At the ML-r2SCAN level, Ge4SbP5 (C2/m) shows a shear-wave speed cs of 2.47 km s⁻¹.

According to ML-r2SCAN, HfMoN (P4/nmm) has an imaginary part of the interband dielectric function at 0.75 eV of 16.7.

At the ML-r²SCAN+U level, CaYFeNiO7 (I4_1/a) shows an estimated hydrostatic deformation potential of the lowest direct gap (dE/d ln V) of -0.47 eV.

At the ML-r2SCAN level, Y3Ir5B2 (P4/mbm) shows a magnetization M of 0.000 Bohr magnetons per atom.

At the ML-r2SCAN level, Y3Al15Ni2Ag10 (C2/m) shows a calculated density of 5.99 g/cm^3.

At the ML-r2SCAN level, Mg5Rh6As (Immm) shows a density of states at the Fermi level of 0.288 per eV per atom.

According to ML-r2SCAN, Mg3Rh2PdIn3 (P-62m) has a bulk-to-shear modulus ratio of 2.65.

According to ML-r2SCAN, LaIn6 (P4/nbm) has an imaginary part of the interband dielectric function at 5 eV of 3.88.

According to ML-r2SCAN, a neutral Ca-site vacancy in EuRh2C2Ca (I4/mmm) has a vacancy-induced change in total magnetic moment of -0.152 μB.

At the ML-HSE06 level, Sr2Mn2Zn2As2Te3 (I-4m2) shows an E(lowest non-FM order) − E(FM) of -289 meV per magnetic atom.

At the ML-HSE06 level, Li3Ca2LaO6 (C2/m) shows an estimated band gap in the presence of spin-orbit coupling of 3.64 eV.

According to ML-r²SCAN+rVV10, GeCaY2Se4 (P2/m) has a stiffness coefficient c12 of 31 GPa.

According to ML-r²SCAN+rVV10 and r²SCAN, MgCdSe2 (Pm) has a maximum e31,f of a clamped film of 0.299 C/m².

According to ML-r2SCAN, Sc4Mg3Al (P4/mmm) has an ε′(633 nm) of -5.0.

According to ML-r2SCAN, MgBeSi (F-43m) has an imaginary part of the interband dielectric function at 1.5 eV of 1.86.

According to ML-r2SCAN, the (110) surface of AgMnPaS4 (Imma) (from the bulk band edges) has an E_vac − E_CBM of 4.71 eV.

According to ML-r2SCAN, Ba2SrMn6Si6 (I4/mmm) has a spin polarization at the Fermi level of 5 %.

At the ML-r²SCAN+U level, Cs2Fe(SO4)2 (P2_1/c) shows a ΔE to next CB (same spin) of 0.01 eV.

At the ML-r2SCAN level, Sr3Zn6Hg6Sb4As14 (P-1) shows a Debye temperature from the mean lattice vibrational frequency of 230 K.

According to ML-r2SCAN, Zr2Al3Ni2Au2 (Pm) has a density of states at the Fermi level of 0.326 per eV per atom.

According to ML-r²SCANh, of the electrons alone, at long wavelengths, Ba2SrSO6 (R-3) has a birefringence Δn of 0.005.

According to ML-r2SCAN, Sc8NiAg4Pd3 (Pmmn) has a colour parameter L* of 69.3.

According to ML-r2SCAN, Y3HfPt12 (P4/mmm) has a formation energy per atom including spin-orbit coupling of -1.04 eV atom⁻¹.

At the ML-r2SCAN level, BaAg2Ti (R3m) shows a Debye temperature TD of 180 K.